Formula & Functional & Remark & Effective gate work function φm,eff [eV] \\
\hline
AgNi electrode on amorphous HfO2, interfacial oxygen 2 nm⁻² & ML-r2SCAN & a learned potential made the glass; this method failed a lab check & 4.67 \\
largely disordered IrLu on amorphous Al2O3 & ML-r2SCAN & a learned potential made the glass; this method failed a lab check & 3.54 \\
BeSb electrode on amorphous ZrO2 & ML-r2SCAN & a learned potential made the glass; this method failed a lab check & 3.79 \\
crystalline WZrN2 electrode on amorphous Al2O3 & ML-r2SCAN & a learned potential made the glass; this method failed a lab check & 4.50 \\